CuAu$_5$Se$_3$ (P2$_1$/m, monoclinic) by ML-r2SCAN+rVV10 → K$_0$ 59 GPa
Hf$_6$Ti$_{20}$NiC$_{27}$ (C2/c, monoclinic) by ML-r2SCAN meta-GGA → K$_0$ 252 GPa